Q: What does ML-r2SCAN+rVV10 give for CrTeSe4 (space group C2/m)?
A: The estimated Eg is 0.00 eV.